A fitted model's guesses for materials that may not exist:

With ML-r²SCAN+rVV10 with HSE06 band edges, we obtain for monolayer SnO on Ti(0001) (remark: this method failed a lab check) an electron barrier of 1.63 eV. Calculations on single-layer antimonene/Cr(100) with ML-r²SCAN+rVV10 with HSE06 band edges (remark: this method failed a lab check) yield an electron barrier of 1.11 eV. With ML-r²SCAN+rVV10 with HSE06 band edges, we obtain for single-layer WSSe (Se side down)/Ca2N (remark: this method failed a lab check) an electron barrier of 0.48 eV. With ML-r²SCAN+rVV10 with HSE06 band edges, we obtain for monolayer HfS2 on Bi(01-12) (remark: this method failed a lab check) an electron barrier of 0.26 eV. Calculations on single-layer PbI2/NbSe2 with ML-r²SCAN+rVV10 with HSE06 band edges (remark: this method failed a lab check) yield an electron barrier of 1.51 eV. Calculations on single-layer ZrS2/Re(10-10) with ML-r²SCAN+rVV10 with HSE06 band edges (remark: this method failed a lab check) yield an electron barrier of 0.69 eV. Calculations on single-layer MoSe2/CoSi2(110) with ML-r²SCAN+rVV10 with HSE06 band edges (remark: this method failed a lab check) yield an electron barrier of 0.68 eV. Calculations on single-layer BiOBr/Os(0001) with ML-r²SCAN+rVV10 with HSE06 band edges (remark: this method failed a lab check) yield an electron barrier of -0.36 eV. With ML-r²SCAN+rVV10 with HSE06 band edges, we obtain for single-layer HfS2/Cu(110) (remark: this method failed a lab check) an electron barrier of 0.27 eV. With ML-r²SCAN+rVV10 with HSE06 band edges, we obtain for single-layer GaS/AuAl2(111) (remark: this method failed a lab check) an electron barrier of 0.58 eV. Calculations on single-layer SnS2/Ni(100) with ML-r²SCAN+rVV10 with HSE06 band edges (remark: this method failed a lab check) yield an electron barrier of 0.65 eV. Calculations on monolayer SnS on Cd(10-10) with ML-r²SCAN+rVV10 with HSE06 band edges (remark: this method failed a lab check) yield an electron barrier of 0.84 eV.